A machine-learned model estimated all of the following values to approximate the stated functional; they are not calculations or measurements. Some random noise has been added.

Surrogate r2SCAN puts the interface segregation energy (lowest-energy interface site minus semiconductor bulk site) for the H interstitial at the interface that Si(001) forms with YGa6 (remark: an idealized interface) at about -1.0 eV.
At the surrogate r2SCAN level, the segregation energy (minimum dopant energy over interface sites minus its energy within the semiconductor) for substitutional S sitting between the CoAl (CsCl type) film and the Si(001) surface (remark: an idealized interface) is -1.6 eV.
Entry for interstitial Co held at a vacancy decorated with four Zn on adjacent substitutional sites in Si (remark: all defects neutral): surrogate HSE06 binding energy of the added interstitial = 2.21 eV.
For a single C interstitial and one Si atom in place of a host O atom side by side in polar orthorhombic HfO2 (remark: all defects neutral), the pairwise binding energy at the surrogate HSE06 level of theory is 2.1 eV.
Modelling the Cr(110)/C-ended tungsten carbide-type WC(0001) stack with Mn impurities at 9.6e14 cm⁻² between the layers (remark: this method has passed no lab check, and failed one on pairs that react) with surrogate r2SCAN+rVV10, one finds that the relaxed work of adhesion is about 3.9 J/m2.
With exchange and correlation described by surrogate HSE06, the binding energy for the first-neighbour pair formed by Ta at a site normally held by Si and F at a site normally held by Si in SiGe (F-43m) (remark: all defects neutral) is 2.39 eV.
Evaluating the segregation energy (dopant energy at the best interface site minus that inside the semiconductor) for an interface between V3Ge and Si(110) containing one Sn atom in place of a host Si atom (remark: an idealized interface) with surrogate r2SCAN gives -0.18 eV.
In surrogate HSE06, the pair binding strength (energy by which the neutral pair lies below its separate neutral constituents) associated with the nearest-neighbour pair of Zr at an interstitial site and one In atom in place of a host Ge atom in SiGe is 1.6 eV.
